Ca₃YIrO₆ [R3̄c] by ML-HSE06 hybrid DFT => electronic polarizability 17.1 Å³ per formula unit
GaTaMoS₆ [Pc] by ML-r²SCAN+U and HSE06 => electronic polarizability 31.9 Å³ per formula unit